Values estimated by a neural network for known or invented materials (not calculations)

B₂₂P₃S₄ (P-3m1), calculated at 300 K / ML-r²SCAN / lattice thermal conductivity κ_l in the absence of isotopic disorder: 106 W/(m K)
Sb₄Te₃S₃ (R3m) / ML-r²SCAN+rVV10 / lattice contribution to the thermal conductivity at room temperature (directional average, single isotope per element, r2SCAN + BTE): 1.17 W/(m K)
Sr₆Mg₆Al₇B₇O₃₃ (R-3c), calculated at 300 K / ML-r²SCAN+rVV10 / lattice thermal conductivity κ_l in the absence of isotopic disorder: 2.97 W/(m K)
Hf₇I₆Br₈ (P2₁/c), temperature: 300 / ML-r²SCAN+rVV10 / lattice contribution to the thermal conductivity at room temperature (directional average, single isotope per element, r2SCAN + BTE): 2.30 W/(m K)
SrMg₃HfN₄ (Cm), calculated at 300 K / ML-r²SCAN / lattice thermal conductivity κ_l in the absence of isotopic disorder: 7.7 W/(m K)
Cd₂GeSe₄ (P3), calculated at 300 K / ML-r²SCAN+rVV10 / lattice thermal conductivity κ_l in the absence of isotopic disorder: 1.60 W/(m K)
KZn2(AlO3)Br2 (R32) / ML-r²SCAN / lattice contribution to the thermal conductivity at room temperature (directional average, single isotope per element, r2SCAN + BTE): 1.35 W/(m K)
NaB15 (I212121), temperature: 300 / ML-r²SCAN / lattice contribution to the thermal conductivity at room temperature (directional average, single isotope per element, r2SCAN + BTE): 19.1 W/(m K)
CaAlSiH (P3m1) / ML-r²SCAN / lattice contribution to the thermal conductivity at room temperature (directional average, single isotope per element, r2SCAN + BTE): 7.9 W/(m K)
Sr₃Al₆In₈As₁₄ (P6₃/mmc), temperature: 300 / ML-r²SCAN+rVV10 / lattice contribution to the thermal conductivity at room temperature (directional average, single isotope per element, r2SCAN + BTE): 3.6 W/(m K)
Ag₂AlAsS₄ (P1), calculated at 300 K / ML-r²SCAN / lattice thermal conductivity κ_l in the absence of isotopic disorder: 0.61 W/(m K)
Mg₃CdO₄ (Cmmm), calculated at 300 K / ML-r²SCAN / lattice thermal conductivity κ_l in the absence of isotopic disorder: 9.6 W/(m K)
LiLaCl4 (I41/a), at 300 K / ML-r²SCAN / lattice thermal conductivity κ_l in the absence of isotopic disorder: 1.63 W/(m K)
LiZnGaGeP₂S₂ (P-4) / ML-r²SCAN / lattice contribution to the thermal conductivity at room temperature (directional average, single isotope per element, r2SCAN + BTE): 19.4 W/(m K)
Mg₄GeS₅ (R-3m) / ML-r²SCAN+rVV10 / lattice contribution to the thermal conductivity at room temperature (directional average, single isotope per element, r2SCAN + BTE): 2.99 W/(m K)
Te2O (C2), temperature: 300 / ML-r²SCAN+rVV10 / lattice contribution to the thermal conductivity at room temperature (directional average, single isotope per element, r2SCAN + BTE): 1.60 W/(m K)